# Values estimated by a neural network

According to ML-r²SCAN, Bi4Ag2NiGa10 (Pm) has a plasma frequency of 4.46 eV. At the ML-r²SCAN level, Nb3O8C2 (P2_1/c) (remark: without LO-TO splitting) shows a maximum zone-center phonon frequency (no LO-TO splitting) of 1530 cm^-1. According to ML-r²SCAN, a (1-21)-oriented surface of RhV6Hf (P1) has an E_vac − E_F of 4.12 eV. According to ML-r²SCAN+U, Ba3Te2FeO9 (P-3m1) (remark: without LO-TO splitting) has a maximum zone-center phonon frequency (no LO-TO splitting) of 640 cm^-1. At the ML-HSE level, nitrogen substituting for oxygen (N(O)) in HfBaSi3O9 (P-6c2) (remark: further charges may be stable) shows a (0/1−) level relative to the valence band maximum of 2.49 eV. At the ML-r²SCAN+rVV10 level, R-3m RbErO2(10-14) on P2_1/m TaSe3(001) (remark: this method failed a lab check) shows an interfacial work of separation of 0.42 J m-2. According to ML-r²SCAN, MoAg3Cu5Cr6O16 (P23) has a shear modulus of elasticity of 51 GPa. According to ML-r²SCAN+rVV10 with HSE06 band edges, the V(110)/orthorhombic perovskite-type YAlO3(100) interface has a Schottky barrier height for electrons of 2.53 eV.